According to an ML model of a learned potential, melt-quenched amorphous TaSiScOxNy (Ta:Si:Sc = 51:41:8, O:N = 70:30) has a density ρ of 5.49 g/cm3. According to an ML model of a learned potential, amorphous Si34.6Mg3.8O38.8N22.8 has a density ρ of 2.63 g/cm3.